Estimates from a network trained on simulations for real and hypothetical materials.

At the ML-r2SCAN + spin-orbit coupling level, Ba3As6O6N8 (P-3, #147) shows a linear spin-splitting coefficient for holes of 0.0000 eV Å. According to ML-r2SCAN + spin-orbit coupling, Re9Rb2Cs4S18 (R-3c, #167) has a linear spin-splitting coefficient for holes of 0.0000 eV Å. At the ML-r2SCAN + spin-orbit coupling level, Be2Cd3TeS4 (Imm2, #44) shows a linear spin-splitting coefficient for holes of 0.1351 eV Å. According to ML-r2SCAN + spin-orbit coupling, InCdAsSe4 (I-4) has a linear spin-splitting coefficient for holes of 0.2241 eV Å. According to ML-r2SCAN + spin-orbit coupling, NiLuAs (F-43m, #216) has a linear spin-splitting coefficient for holes of 0.1200 eV Å. At the ML-r2SCAN + spin-orbit coupling level, SbV5O15 (P21/m, #11) shows a linear spin-splitting coefficient for holes of 0.0000 eV Å. According to ML-r2SCAN + spin-orbit coupling, KCs2Sb2Br9 (P-3m1, #164) has a linear spin-splitting coefficient for holes of 0.0000 eV Å. At the ML-r2SCAN + spin-orbit coupling level, In2ZnCl8 (C2/c, #15) shows a linear spin-splitting coefficient for holes of 0.0000 eV Å. According to ML-r2SCAN + spin-orbit coupling, Cd3SiI2 (Fddd, #70) has a linear spin-splitting coefficient for holes of 0.0000 eV Å. According to ML-r2SCAN + spin-orbit coupling, Cd3ZnMg6Sr2P8 (P-3m1, #164) has a linear spin-splitting coefficient for holes of 0.0000 eV Å. At the ML-r2SCAN + spin-orbit coupling level, C13H17BrClNO2 (P21) shows a linear spin-splitting coefficient for holes of 0.0818 eV Å. At the ML-r2SCAN + spin-orbit coupling level, TiBeN2 (Pnma, #62) shows a linear spin-splitting coefficient for holes of 0.0000 eV Å. According to ML-r2SCAN + spin-orbit coupling, Hg5KCl11 (C2/m, #12) has a linear spin-splitting coefficient for holes of 0.0000 eV Å. At the ML-r2SCAN + spin-orbit coupling level, Zn7O12V2 (Pmma, #51) shows a linear spin-splitting coefficient for holes of 0.0000 eV Å. According to ML-r2SCAN + spin-orbit coupling, Sr2Sn (Fm-3m) has a linear spin-splitting coefficient for holes of 0.0000 eV Å. At the ML-r2SCAN + spin-orbit coupling level, N8H12O3 (P-1) shows a linear spin-splitting coefficient for holes of 0.0000 eV Å.